Neural-network predictions for known or invented materials.

Q: What does ML-r²SCAN give for a Ru₃Os/a-ZrO₂ gate stack (remark: a learned potential made the glass)?
A: The work of separation with slabs frozen at the interface geometry is 2.15 J m⁻².

Task: estimate the ML-r²SCAN result for the (021) surface of Mg₃Rh₂ (No. 63).
Answer: E_vac − E_F 3.57 eV

Q: What does ML-r2SCAN+rVV10 give for fcc Ag(100) grown on trigonal SiO₂(101̄0) (remark: this method failed a lab check)?
A: The work of interfacial separation is 1.53 J m⁻².

Task: estimate the ML-r2SCAN+rVV10 with HSE06 band edges result for La-terminated X1 oxyorthosilicate-type La₂SiO₅(010) with a Zn(0001) overlayer.
Answer: n-type barrier height 2.29 eV

Task: estimate the ML model of a learned potential result for amorphous Sr-doped SiO₂ (13 cation % Sr).
Answer: mass density (ρ) 2.50 g/cc

Q: What does ML-r²SCAN give for Cu₄Pd₃Co (No. 147)?
A: The E_f is -0.03 eV/atom.

Task: estimate the ML-r²SCAN result for the (111) surface of Au₅Pd₅Mn₂ (No. 10).
Answer: E_vac − E_F 4.83 eV

Q: What does ML-r2SCAN+rVV10 with HSE06 band edges give for Cmcm FeAl6(001) on Cc Cu2GeS3(010) (remark: this method failed a lab check)?
A: The n-type barrier height is 0.45 eV.

Task: estimate the ML-r²SCAN result for AlCuMgLi (No. 35).
Answer: modulus of rigidity (G) 48.3 GPa

Q: What does ML-r2SCAN+rVV10 with HSE06 band edges give for rhombohedral SnSb₂Te₄(0001) deposited on rhombohedral KErTe₂(0001) (remark: 4f levels left out)?
A: The VBM of SnSb₂Te₄ relative to KErTe₂ is -0.65 eV.

Task: estimate the ML-HSE result for CoCaO₂ (No. 166).
Answer: high-frequency dielectric constant 4.12

Task: estimate the ML-HSE result for Ag3PdCl6 (P21/c).
Answer: high-frequency dielectric constant 6.37